Estimates for ideal, clean interfaces

Calculations on Pb(111) deposited on ThO$_{2}$(111) with ML-estimated r2SCAN+rVV10 (remark: this method failed a lab check: a work of adhesion's change between two substrates) yield a work of separation of 0.4 J/m2. With ML-estimated r2SCAN+rVV10, we obtain for Nb$_{5}$N$_{6}$(10-10) covered by Al(111) a work of separation of 2.93 J/m2.